# Values estimated by a neural network for real and hypothetical materials (not simulated directly)

Q: What does ML-r2SCAN meta-GGA give for a (110)-oriented surface of strontium manganese germanide SrMn3Ge2 (space group No. 216)?
A: The workfunction is 3.24 eV.